Estimates, from a fitted model

Each compound, then its ML-estimated band gap [eV]
Eu₄.₅Er₀.₅Al₄S₁₀ = 1.90
CdK₂GeTe₄ = 1.37
Bi0.28Sb1.72Te1.85Se1.15 = 0.30
NdMg₀.₀₄Zn₀.₉₆Fe₅O₁₀ = 1.78
Sm7LaV2O17 = 2.86
YbScFe₂O₆ = 1.91
Li₀.₉₇Rb₀.₀₃GaGe₂Se₆ = 2.47
CoNaSi₂O₆ = 3.19
K2PdSe8 = 1.50
ZnSbIO2 = 3.12
GaNdSr₂O₅ = 4.79
Te₀.₁₈S₀.₈₂ = 2.07
Sr4Zn2S3Se3 = 2.99
LaNaTe₂ = 2.33
GaCd7S6Cl5 = 2.86
Zn2GaCuO4 = 2.15